Machine-learning estimates, not calculations

θ-Al2O3, Cl on O's site next to interstitial Na by estimated HSE06 (remark: shallow levels aren't counted) -> depth of the +2/0 level below the CBM 1.09 eV
4H-SiC, Zn_C substitution beside a Fe atom occupying a C site by ML-HSE06 (remark: shallow levels aren't counted) -> transition level above valence band (0/-1) 1.75 eV
quartz (SiO2) (space group P3221), As on the O sublattice paired with interstitial F at nearest-neighbour distance by ML-predicted HSE06 (remark: shallow levels aren't counted) -> transition level above valence band (+3/+2) 0.23 eV
cubic BAs, As_B-N_As complex by ML-predicted HSE06 (remark: shallow levels aren't counted) -> ε(0/-1) referenced to the valence band edge 1.61 eV
rutile SnO2, substitutional I on the O site next to In on the Sn sublattice by ML-estimated HSE06 (remark: shallow levels aren't counted) -> transition level above valence band (+2/+1) 0.86 eV
wurtzite AlN, Zn_Al-Zn_Al complex by surrogate HSE06 (remark: shallow levels aren't counted) -> E(0/-1) − E_VBM 0.81 eV
zinc-blende GaAs (space group F-43m), first-neighbour pair formed by one N atom in an interstitial position and substitutional Sc on the Ga site by ML-HSE06 -> energy released by the reaction Sc_Ga(0) + N_i(0) → Sc_Ga–N_i(0) 0.39 eV
beta-Ga2O3 (space group C2/m), nearest-neighbor pair of N replacing an O atom and Cd in place of one Ga atom by estimated HSE06 (remark: shallow levels aren't counted) -> position of the -1/-2 level above the VBM 3.09 eV
monoclinic HfO2, Be_Hf-H_i pair by surrogate HSE06 -> energy lowering upon pairing, Be_Hf(0) + H_i(+1) → Be_Hf–H_i(+1) 1.01 eV
In0.5Ga0.5As, with In and Ga in alternate (001) planes (the real alloy is mostly random), first-neighbour pair formed by one Ni atom in an interstitial position and the As monovacancy by ML-HSE06 -> binding energy of the +1 complex 0.64 eV
BeO (space group P63mc), ruthenium migration by the interstitial mechanism, wurtzite, charge +1 by estimated r2SCAN -> rate-limiting migration barrier 1.21 eV
wurtzite GaN (space group P63mc), C_Ga-Ga_i complex by surrogate HSE06 -> binding energy (positive if they attract) (Fermi level at the valence band's top) 1 eV